In place of calculations or measurements, all entries below give a machine-learned model's estimate of what the named method would yield. Some random noise has been added.

The work of separation after relaxation obtained with ML-estimated r2SCAN+rVV10 for a layer of Cu(111) on a substrate of tugarinovite-type MoO2(100) with Cl impurities at 8.5e14 cm⁻² sandwiched between them (remark: this method has passed no lab check, and failed one on pairs that react) is 0.9 J/m2.
Note on the Ta_i defect at the SrGe/Si(110) interface (remark: an idealized interface): segregation energy (negative when the best interface site is more stable than a site inside the semiconductor) with ML-estimated r2SCAN is -1.4 eV.
Using ML-estimated HSE06, we find that the neutral-state binding energy for Ba on the Ge sublattice in the first coordination shell of Pt at an interstitial site in germanium is 2.39 eV.
Question: For the Ni interstitial at the interface between Mo and Ge(110) (remark: an idealized interface), what is the interface segregation energy (referenced to the dopant inside the semiconductor, negative if the best interface site attracts it) in ML-estimated r2SCAN? Answer: -2.0 eV.
Based on ML-estimated r2SCAN, the segregation energy (dopant energy at the best interface site minus that inside the semiconductor) for a single Sc interstitial placed at the Sr-on-Ge(001) interface (remark: an idealized interface) is estimated at -2.9 eV.
Method: ML-estimated r2SCAN; property: interfacial work of separation; structure: Cu(111) deposited over Si at a dose of 9.4e14 cm^-2 on LaGaO3(100) (orthorhombic perovskite structure) (remark: not checked against measurements); value: 1.4 J/m².
Next is interstitial C at the interface that Si(111) forms with ScPt (remark: an idealized interface), where ML-estimated r2SCAN puts the segregation energy (final minus initial energy as the dopant leaves the semiconductor interior for the best interface site) at -1.89 eV.
Property: neutral-pair binding energy; system: the As-on-Si substitution immediately neighbouring the Bi_C substitutional defect in SiC (F-43m); ML-estimated HSE06 value: about 1.08 eV.
Note on the Tl(0001)-on-delafossite-type PtCoO2(11-20) interface carrying 1.0e15 atoms/cm² of Ti (remark: this method has passed no lab check, and failed one on pairs that react): work of separation after relaxation with ML-estimated r2SCAN+rVV10 is 1.6 J/m2.
For an extra B atom between lattice sites at the interface that Ge(001) forms with NiGe (remark: an idealized interface), we find the ML-estimated r2SCAN dopant segregation energy (positive if the dopant prefers the semiconductor interior to every interface site) to be -2.3 eV.
